Values estimated by a neural network for known or invented materials (not simulated directly):

Calculations on amorphous TiBON (25.2 at.% Ti, 13.6 at.% B, 42.3 at.% O and 19 at.% N) with ML-r²SCAN (remark: a learned potential made the glass) yield a total dielectric constant (electronic + ionic) of 21.3. Calculations on amorphous tantalum hafnium zirconium magnesium oxide (Ta0.67Hf0.19Zr0.09Mg0.05O2.285) with ML-r²SCAN (remark: a learned potential made the glass) yield a total dielectric constant (electronic + ionic) of 18.7. With ML-r²SCAN, we obtain for amorphous gallium germanium oxide (Ga0.8Ge0.2O1.6) (remark: a learned potential made the glass) a total dielectric constant (electronic + ionic) of 10.6. Calculations on amorphous Hf66Ta25Ni9 oxide with ML-r²SCAN (remark: a learned potential made the glass) yield a total dielectric constant (electronic + ionic) of 19.0. With ML-r²SCAN, we obtain for amorphous Sn12Se77S11 (remark: a learned potential made the glass) a total dielectric constant (electronic + ionic) of 9.0. Calculations on amorphous Si81B14Mg5 oxide with ML-r²SCAN (remark: a learned potential made the glass) yield a total dielectric constant (electronic + ionic) of 3.96. Calculations on amorphous S-Sb-Ge-Se (25 at.% Sb, 24 at.% Ge and 15 at.% Se, balance S) with ML-r²SCAN (remark: a learned potential made the glass) yield a total dielectric constant (electronic + ionic) of 17.8. With ML-r²SCAN, we obtain for amorphous Si51Al34Sr10B5 oxide (remark: a learned potential made the glass) a total dielectric constant (electronic + ionic) of 5.85. Calculations on amorphous tin zinc indium hafnium oxide (Sn0.77Zn0.15In0.05Hf0.03O1.825) with ML-r²SCAN (remark: a learned potential made the glass) yield a total dielectric constant (electronic + ionic) of 14.9. Calculations on amorphous Ge-Te-Se-In (42 at.% Te, 14 at.% Se and 2 at.% In, balance Ge) with ML-r²SCAN (remark: a learned potential made the glass) yield a total dielectric constant (electronic + ionic) of 27.2. With ML-r²SCAN, we obtain for amorphous aluminum phosphorus silicon oxide (Al0.4P0.35Si0.25O1.975) (remark: a learned potential made the glass) a total dielectric constant (electronic + ionic) of 4.70. With ML-r²SCAN, we obtain for amorphous zinc tungsten silicon magnesium oxide (Zn0.41W0.27Si0.16Mg0.16O1.7) (remark: a learned potential made the glass) a total dielectric constant (electronic + ionic) of 10.2. With ML-r²SCAN, we obtain for amorphous Al40Si40Ba20 oxide (remark: a learned potential made the glass) a total dielectric constant (electronic + ionic) of 7.7. With ML-r²SCAN, we obtain for amorphous SiBaAlON (29.8 at.% Si, 5.2 at.% Ba, 4.8 at.% Al, 36.7 at.% O and 23.5 at.% N) (remark: a learned potential made the glass) a total dielectric constant (electronic + ionic) of 7.8. With ML-r²SCAN, we obtain for amorphous Si36Al34Hf30 oxynitride with 79% N (remark: a learned potential made the glass) a total dielectric constant (electronic + ionic) of 13.7. Calculations on amorphous hafnium silicon boron oxide (Hf0.48Si0.37B0.15O1.925) with ML-r²SCAN (remark: a learned potential made the glass) yield a total dielectric constant (electronic + ionic) of 9.3.